Machine-learning estimates, not calculations

1. bulk hexagonal BN, Li at a site normally held by B and Mg occupying one B site on neighbouring sites: estimated HSE06 (remark: shallow levels aren't counted) -2/-3 level relative to the VBM 4.5 eV
2. silicon, complex of Pt in place of one Si atom and interstitial Cl: ML-HSE06 (remark: shallow levels aren't counted) ε(0/-1) − E_V 0.93 eV
3. MgO [Fm-3m], interstitial Cr in the first coordination shell of Na on the Mg sublattice: estimated HSE06 binding energy (positive if they attract) (Na_Mg(-1) + Cr_i(+3) → Na_Mg–Cr_i(+2)) 1.57 eV
4. w-AlN, Sc at a site normally held by Al as a nearest neighbour of substitutional Fe on the Al site: ML-HSE06 (remark: shallow levels aren't counted) ε(+1/0) referenced to the valence band edge 0.49 eV
5. monoclinic HfO2 [P21/c], complex of a B_Hf substitution and Zr replacing a Hf atom: ML-predicted HSE06 (remark: shallow levels aren't counted) position of the 0/-1 level above the VBM 0.97 eV
6. bixbyite Sc2O3, +3 state of Y_i: ML-predicted r2SCAN energy barrier for diffusion (excluding formation) 2.12 eV
7. 4H-SiC [P63mc], single F interstitial immediately neighbouring substitutional Zn on the Si site: surrogate HSE06 (remark: shallow levels aren't counted) transition level above valence band (+1/0) 0.11 eV
8. hexagonal La2O3, nearest-neighbour configuration of an extra La atom between lattice sites and the S-on-O substitution: estimated HSE06 binding energy, neutral complex from neutral partners 0.58 eV
9. alpha-Al2O3, nearest-neighbor pair of interstitial O and an extra, interstitial Cu atom: ML-HSE06 pair binding energy for a Fermi level at the valence band's top -0.92 eV
10. C [Fd-3m], Br hopping via vacancies, diamond-cubic, on C's site, paired with a vacancy of C, charge -1: surrogate r2SCAN migration barrier 8.62 eV
11. germanium, W_Ge substitution beside Sn replacing a Ge atom: ML-estimated HSE06 (remark: shallow levels aren't counted) +2/+1 charge-state transition energy above the VBM 0.42 eV
12. alpha-quartz silicon dioxide, interstitial vanadium adjacent to a P atom occupying a Si lattice site: surrogate HSE (remark: shallow levels aren't counted) transition level above valence band (-1/-2) 7.6 eV
13. bixbyite In2O3, interstitial Li atom and Ti substituting for In on neighbouring sites: ML-predicted HSE06 binding energy in the neutral charge state -0.24 eV
14. HfZrO4 [Pc], Sr_Hf-Ti_Zr complex, an ordered alloy: ML-estimated HSE06 pair binding energy (Sr_Hf(+1) + Ti_Zr(0) → Sr_Hf–Ti_Zr(+1)) 0.59 eV
15. cubic Y2O3 [Ia-3], complex of sulfur on the oxygen site and a Sn_Y substitution: estimated HSE06 (remark: shallow levels aren't counted) transition level for -2/-3 relative to the VBM 5.52 eV
16. monoclinic ZrO2, complex of the W_Zr substitutional defect and one Mg atom in place of a host Zr atom at nearest-neighbour separation: estimated HSE06 (remark: shallow levels aren't counted) -1/-2 charge-state transition energy above the VBM 3.98 eV